Estimates only: a machine-learned model predicted what each named method would give, and no value below is a calculation or measurement. Some random noise has been added.

In this work, the minimum segregation energy (interface minus semiconductor interior, at the most favourable site) for the Bi_Si substitutional defect at the SiGe(001) face beneath a layer of amorphous La0.9Ga0.1O1.5 (remark: an idealized interface; a learned potential made the glass) at the estimated r2SCAN level is 0.0 eV.
For ScRh on Si(001) with substitutional N at the interface (remark: an idealized interface), we find the estimated r2SCAN bulk-to-interface transfer energy (dopant energy at the best interface site minus that in the semiconductor) to be -2.9 eV.
Checked the estimated r2SCAN best-site segregation energy for an interface between CaGe and Ge(001) containing one Ga atom in place of a host Ge atom (remark: an idealized interface) and got -0.7 eV.
Estimated r2SCAN puts the minimum segregation energy (interface minus semiconductor interior, at the most favourable site) for substitutional Sb at the Lu3Si5/Ge(110) interface (remark: an idealized interface) at -1.3 eV.
Density functional theory with estimated r2SCAN puts the interfacial segregation energy (energy at the preferred interface site, taking the semiconductor interior as zero) for interstitial Zr at the Ge(111) face beneath a layer of ZrSi2 (remark: an idealized interface) at -2.5 eV.
Entry for an extra Ti atom between lattice sites where amorphous Ga2O3 meets Si(001) (remark: an idealized interface; a learned potential made the glass): estimated r2SCAN interfacial segregation energy = -1.70 eV.
The estimated r2SCAN value of the segregation energy (dopant energy at the best interface site minus that inside the semiconductor) for Ga occupying one Si site at the interface of Si(001) with an overlayer of ScPd2Ga (relaxed from COD 1523491) (remark: an idealized interface) is about -0.9 eV.
The segregation energy (dopant energy at the best interface site minus that inside the semiconductor) obtained with estimated r2SCAN for the Eu (bcc)/Ge(001) heterointerface hosting N at an interstitial site (remark: an idealized interface) is -3.9 eV.
System: a single Pt interstitial at the interface between Ru and Si(111) (remark: an idealized interface); functional: estimated r2SCAN; segregation energy: about -1.1 eV.
Within the estimated r2SCAN approximation, the segregation energy (final minus initial energy as the dopant leaves the semiconductor interior for the best interface site) for a single Mo interstitial placed at the Hf (hcp)-on-Si(001) interface (remark: an idealized interface) takes the value about -1.9 eV.
Next is C at an interstitial site where Lu meets Si(111) (remark: an idealized interface), where estimated r2SCAN puts the segregation energy (negative when the best interface site is more stable than a site inside the semiconductor) at -3.5 eV.
Result for the Li_i defect at the interface between amorphous TiZrO4 and Ge(001) (remark: an idealized interface; a learned potential made the glass), estimated r2SCAN level, segregation energy (final minus initial energy as the dopant leaves the semiconductor interior for the best interface site): about -2.2 eV.
In the estimated r2SCAN description of S on a host lattice site in the interfacial region of TiOs/Si(111) (remark: an idealized interface), the segregation energy (dopant energy at the best interface site minus that inside the semiconductor) is -1.3 eV.
